Estimated by a model fitted to DFT

{"formula": "orthorhombic ZrPtGe(001)/orthorhombic Ca2SnO4(010)", "xc": "ML-r2SCAN+rVV10", "remark": "this method failed a lab check: work of separation", "work of separation [J/m²]": 1.87}
{"formula": "cubic GaAs(110)/cubic KMgF3(100)", "xc": "ML-r2SCAN+rVV10", "work of separation [J/m²]": 0.33}
{"formula": "cubic LaS(100)/orthorhombic SrNbO3(101)", "xc": "ML-r2SCAN+rVV10", "work of separation [J/m²]": 2.23}
{"formula": "P6/mmm YGa2(10-11) on P-62m Pd2Si(11-21)", "xc": "ML-r2SCAN+rVV10", "work of separation [J/m²]": 2.47}
{"formula": "bcc Cr(100)/orthorhombic TlF3(010)", "xc": "ML-r2SCAN+rVV10", "remark": "this method failed a lab check: work of separation", "work of separation [J/m²]": 5.62}
{"formula": "tetragonal Ta2B(001)/tetragonal W2B(001)", "xc": "ML-r2SCAN+rVV10", "work of separation [J/m²]": 7.78}
{"formula": "α-Pt2Si(100)/cubic BaSnO3(100)", "xc": "ML-r2SCAN+rVV10", "remark": "this method failed a lab check: work of separation", "work of separation [J/m²]": 1.68}
{"formula": "cubic YP(100)/tetragonal ZnSnAs2(100)", "xc": "ML-r2SCAN+rVV10", "remark": "this method failed a lab check: work of separation", "work of separation [J/m²]": 1.14}